Surrogate-model predictions

surrogate r2SCAN+rVV10 run on cubic SnTe(110) on tetragonal SnO₂(100) finished: interfacial work of separation = 0.43 J/m^2